compound & symmetry & system & method & result \\
\hline
Sr$_{4}$CoRe$_{2}$O$_{12}$ & R$\bar{3}$m & 300 K & ML-r2SCAN+U & phononic thermal diffusivity 0.95 mm²/s \\
IrTi$_{7}$Br$_{12}$ & R$\bar{3}$ & - & ML-r2SCAN+rVV10 shifted to the HSE06 gap & real part of the refractive index at 589 nm with the electric field perpendicular to c 2.49 \\
NaAsH$_{2}$ & C2/c & - & ML-r2SCAN shifted to the HSE06 gap & long-wavelength birefringence 0.205 \\
MnAuNbS$_{4}$ & P2/m & - & ML-r2SCAN+rVV10 & absorptive part of the interband relative permittivity at 0.5 eV 12.9 \\